BiZn2SbO6 (space group R3, rhombohedral) was studied in ML-r²SCAN, where its largest longitudinal d equals 18.0 pC/N. Within ML-r²SCAN+U and HSE06, Hf11VO24 (space group Pmm2, orthorhombic) is found to have a largest longitudinal d of 27.0 pC/N. SnZrNi2Bi2 (space group I-42d, tetragonal) was studied in ML-r²SCAN, where its largest longitudinal d equals 1.0 pC/N. Within ML-r²SCAN+U and HSE06, Ga5O9 (space group P1, triclinic) is found to have a largest longitudinal d of 11.7 pC/N. Within ML-r²SCAN+rVV10 and r²SCAN, ordered Ca3As0.5P1.5 (space group R3, rhombohedral) is found to have a largest longitudinal d of 4.0 pC/N. InTaCo2Sb2 (space group Pmn21) was studied in ML-r²SCAN, where its largest longitudinal d equals 5.0 pC/N. KMg7Sb3Se6O33 (space group R3m, rhombohedral) was studied in ML-r²SCAN, where its largest longitudinal d equals 3.1 pC/N. Within ML-r²SCAN, Na2CaOsN4 (space group I-42m, tetragonal) is found to have a largest longitudinal d of 20.7 pC/N. Within ML-r²SCAN+rVV10 and r²SCAN, Ca3Sr3As4P2 (space group P-62m, hexagonal) is found to have a largest longitudinal d of 1.4 pC/N. Gd8Nb7VO32 (space group C2) was studied in ML-r²SCAN, where its largest longitudinal d equals 8.5 pC/N. CuAlTeO6 (space group P42nm, tetragonal) was studied in ML-r²SCAN, where its largest longitudinal d equals 0.4 pC/N. SrGaSiH (space group P3m1, trigonal) was studied in ML-r²SCAN, where its largest longitudinal d equals 4.8 pC/N. MgAl10O16 (space group R3m) was studied in ML-r²SCAN, where its largest longitudinal d equals 1.2 pC/N. Cu3TaS3Se (space group R3m, rhombohedral) was studied in ML-r²SCAN+rVV10 and r²SCAN, where its largest longitudinal d equals 3.2 pC/N. Within ML-r²SCAN, Ge3O3N2 (space group Cm, monoclinic) is found to have a largest longitudinal d of 2.6 pC/N. Within ML-r²SCAN, YBiCu2S2Se2 (space group P4mm, tetragonal) is found to have a largest longitudinal d of 9.7 pC/N. Within ML-r²SCAN+rVV10 and r²SCAN, TiMn2Tl12Se12 (space group Pc) is found to have a largest longitudinal d of 20.6 pC/N. Within ML-r²SCAN+rVV10 and r²SCAN, ordered KSe1.5S0.5 (space group P1, triclinic) is found to have a largest longitudinal d of 7.2 pC/N. LuPdP (space group F-43m, cubic) was studied in ML-r²SCAN, where its largest longitudinal d equals 5.2 pC/N. NH4Nb(NH3)O(PO4) (space group P21) was studied in ML-r²SCAN+U+rVV10 and HSE06, where its largest longitudinal d equals 5.5 pC/N. ZnF2 (space group P-62m, hexagonal) was studied in ML-r²SCAN+rVV10 and r²SCAN, where its largest longitudinal d equals 3.9 pC/N. Within ML-r²SCAN, SbMg2InO6 (space group R3, rhombohedral) is found to have a largest longitudinal d of 2.3 pC/N. Within ML-r²SCAN, BaSr4Mg2TeSO8 (space group P21, monoclinic) is found to have a largest longitudinal d of 6.4 pC/N. Within ML-r²SCAN, Al3O3(PO4) (space group R3m, rhombohedral) is found to have a largest longitudinal d of 3.9 pC/N. Within ML-r²SCAN+U and HSE06, VCrTeO6 (space group P42nm) is found to have a largest longitudinal d of 0.7 pC/N. Within ML-r²SCAN, ordered Sn0.25Ge0.5Si0.25 (space group I-42d, tetragonal) is found to have a largest longitudinal d of 0.3 pC/N. Li3BiO3 (space group I-43m, cubic) was studied in ML-r²SCAN, where its largest longitudinal d equals 0.2 pC/N. Within ML-r²SCAN, SrGa2O4 (space group Ama2) is found to have a largest longitudinal d of 8.2 pC/N. La3CoO6 (space group Cmc21, orthorhombic) was studied in ML-r²SCAN+U and HSE06, where its largest longitudinal d equals 2.6 pC/N. Within ML-r²SCAN, Ba12Al14O33 (space group P1, triclinic) is found to have a largest longitudinal d of 4.5 pC/N. BiTmO3 (space group R3c, rhombohedral) was studied in ML-r²SCAN, where its largest longitudinal d equals 89.3 pC/N. Within ML-r²SCAN+U and HSE06, Mg3CdNi2W2O12 (space group P1) is found to have a largest longitudinal d of 4.7 pC/N.